Neural-network predictions for materials that may not exist (not simulated directly):

Compound  Space group  Functional  Result
Ag3Sn2Si3As6  I-43m  ML-r²SCAN  effective g$_{33}$ along the optimum direction 2 mV m/N
GeNiZr(010)  Pnma  ML-r²SCAN  isotropic surface stress f (tensile positive) 1.25 N/m